Hg0.5625Zn0.4375S0.5Se0.5/HgZnS (Hg content 50%) heterojunction grown on Zn0.5625Cd0.4375S(001)
functional: ML-HSE06+SOC
remark: this method failed a lab check
electron barrier from the first layer into the second layer: 0.20 eV

rhombohedral BiLaO3 (R-3c)
functional: ML-r2SCAN
hole effective mass m_h*: 1.38 m0

orthorhombic CeTaN (210) surface (Pnma)
functional: ML-r²SCAN+rVV10
surface energy σ: 1.77 J/m2

InAlAs (In content 93.75%)/InGaP (In content 62.5%) heterojunction grown on InP(001)
functional: ML-HSE06+SOC
remark: this method failed a lab check
electron barrier from the first layer into the second layer: 0.49 eV